Estimated by a model fitted to DFT

- alpha-quartz SiO2, single O vacancy with a single Nb atom replacing Si as its nearest neighbour: estimated HSE06 binding energy (positive if they attract) (Fermi level at the conduction band's bottom) 1.11 eV